Estimates, from a fitted model

# ML-estimated formation energy [eV/atom]; ML-estimated melting point [K]; ML-estimated Debye temperature θ_D [K]
MgTe3, -0.46 906 185
Ag₂Ge₄Sb₄Te₁₁, -0.14 744 167
Ba₈Al₃, -0.11 864 132
Li₁.₁In₀.₉, -0.26 878 269
Tm2SnS5, -1.64 1592 297
KH₅N₂, -0.28 459 354
Fe₂Y₄SiO₁₁, -3.20 1924 507
TeCl3, -0.64 397 144
Co3B2Br4O16, -0.82 810 320
IrS₃, -0.48 1449 391
Ni0.99Sb0.01 (space group Fm-3m), -0.02 1713 459
Zn₂N, 0.02 1153 364
Pr₂MgPt₂, -0.93 1548 201
TbGaO₃, -3.12 2063 511
HfGd₂O₅, -3.83 2659 380
MgH₆SeO₇ (space group Pbca), -1.31 607 411
Mg₃SnI₁₀, -0.92 631 130
DyGa₄, -0.46 1016 279
CaTiS3, -1.80 1396 369
TbLuS4, -1.93 1750 294
Rb₂AgEuBr₆, -1.72 835 129
PrHCl2, -2.08 1015 243
indium(III) chloride, -1.40 681 166
Nb₃I₄O₁₄, -1.57 1052 277